These calculated values have been blurred a little, so none is exact.

With approximate PBE0, the E_bind (positive = bound) for (Sn_Hf–V_Hf) (q = 0) from Sn_Hf (q = 0) + V_Hf (q = 0) for a Sn atom occupying a Hf lattice site complexed with a Hf vacancy in monoclinic HfO2 (remark: the host may rearrange around Sn_Hf–v_Hf(0); Sn_Hf–v_Hf can rearrange into a lower defect; the host may rearrange around v_Hf(0)) is -0.51 eV.
Note on Mo Σ7(123) GB + V_Mo (loose site) + V_Mo (tight site): ΔE_seg per defect with approximate r2SCAN is -3.14 eV.
Method: approximate r2SCAN; property: lowest calculated energy vs. the NN pair (charge -2, separation 3.64 Å); structure: a Mg atom occupying a Ga lattice site complexed with a N atom occupying an O lattice site in beta-Ga2O3 (C2/m); value: -0.2 eV.
Going by approximate r2SCAN, the energy of segregation to the interface from within Si0.75Ge0.25 for Na as an interstitial at the interface of Si0.75Ge0.25 on Si(001) (0.84×10¹⁴ per cm²) (remark: the alloy is an ordered stand-in) should be about 0.0 eV.
Property: relative energy when substituting for Si in the first Si atomic layer (main interface site = 0); system: Si0.5Ge0.5 on (001) Si with B substitution for either Ge or Si at the interface (at a coverage of 1.69 × 10¹⁴ atoms cm⁻²) (remark: the alloy is an ordered stand-in); approximate r2SCAN value: 0.02 eV.
Checked the approximate r2SCAN E_bind (positive = bound) for (La_Zr–W_Hf) (q = -2) from La_Zr (q = -1) + W_Hf (q = -1) for a La atom occupying a Zr lattice site complexed with a W atom occupying a Hf lattice site in monoclinic ZrHfO4 (Pc, ordered alloy phase) and got about 0.20 eV.
With the approximate r²SCAN with HSE06 band edges functional, the barrier height ΦBn for a film of MgIr2 on AlP(001) (remark: this method failed its lab check) works out to 0.38 eV.
For a system consisting of an Al atom occupying a Zr lattice site in monoclinic ZrHfO4 (Pc, ordered alloy phase) (remark: the host may rearrange around Al_Zr(+1)), the approximate r2SCAN (+/0) charge transition level above the VBM is -0.5 eV.
According to approximate r2SCAN, the three-dimensional diffusion barrier (upper limit) for V_C-mediated N_C diffusion in 4H-SiC (q = +2, unpaired electrons: 1) equals about 4.6 eV.
In the approximate r2SCAN description of V_O-mediated S_O diffusion in β-Ga2O3 (q = +2), the highest saddle-point energy for solute jumps is about 1.7 eV.
What does approximate HSE06 give for the metastable (3+/2+) charge transition level above the VBM of a N atom occupying an O lattice site complexed with an interstitial H atom in anatase TiO2? about 1.74 eV.
As for the Cd0.125Zn0.875O–Mg0.25Zn0.75O heterointerface on a (10−10) GaN substrate (remark: this method failed a lab check: barrier for holes), the VBM of the first layer relative to the second layer with approximate HSE06 + SOC comes out at about 0.31 eV.
